Machine-learning estimates, not calculations

At the surrogate r²SCAN+rVV10 level, face-centered cubic Au(110) deposited on pyrochlore Gd₂Sn₂O₇(110) (remark: this method failed a lab check: work of separation) shows an ideal work of separation of 0.84 J/m². At the surrogate r²SCAN+rVV10 level, orthorhombic YCuS₂(001) deposited on cubic Ge(111) shows an ideal work of separation of 0.9 J/m². At the surrogate r²SCAN+rVV10 level, trigonal Ag₂F(011̄1) deposited on half-Heusler LiAlGe(110) (remark: this method failed a lab check: work of separation) shows an ideal work of separation of 1.95 J/m². According to surrogate r²SCAN+rVV10, body-centered cubic K(100) deposited on cubic Fe₃O₄(100) has an ideal work of separation of 1.12 J/m². According to surrogate r²SCAN+rVV10, rhombohedral Bi(0001) deposited on cubic Ge(111) (remark: this method failed a lab check: work of separation) has an ideal work of separation of 0.86 J/m². At the surrogate r²SCAN+rVV10 level, B1 MgO(100) deposited on rhombohedral LaAlO₃(112̄0) shows an ideal work of separation of 0.98 J/m². According to surrogate r²SCAN+rVV10, tetragonal Zr₅Te₄(110) deposited on hexagonal NbSe₂(0001) has an ideal work of separation of 1.05 J/m². At the surrogate r²SCAN+rVV10 level, Im-3m W(111) on Fd-3m Si(111) (remark: this method failed a lab check: work of separation) shows an ideal work of separation of 4.5 J/m². At the surrogate r²SCAN+rVV10 level, tetragonal ZrH₂(101) deposited on monoclinic BiO₂(100) (remark: this method failed a lab check: work of separation) shows an ideal work of separation of 2.53 J/m². At the surrogate r²SCAN+rVV10 level, Y(0001)/SrHfO₃(001) (remark: this method failed a lab check: a work of adhesion's change between two substrates) shows an ideal work of separation of 1.78 J/m². At the surrogate r²SCAN+rVV10 level, hexagonal CuS(0001) deposited on cubic Yb(110) shows an ideal work of separation of 2.65 J/m². According to surrogate r²SCAN+rVV10, P63/mmc V2GaC(10-10) on Pnma Ru2Si(010) has an ideal work of separation of 2.74 J/m².